Y3FeRh6 [Cm]; ML-r²SCAN; bulk modulus K: 151 GPa
BeGa2Ge8WC2 [P3m1]; ML-r²SCAN; bulk modulus K: 101 GPa
BeCa5N3 [P3m1]; ML-r²SCAN; bulk modulus K: 41.9 GPa
Zr6P2IrPt9C3 [P-62m]; ML-r²SCAN; bulk modulus K: 228 GPa